| Crystal | Method | Remark | Unrelaxed work of separation [J/m²] |
|---|---|---|---|
| CaTa gate on a-ZrO₂ | ML-DFT-r2SCAN | a learned potential made the glass | 3.24 |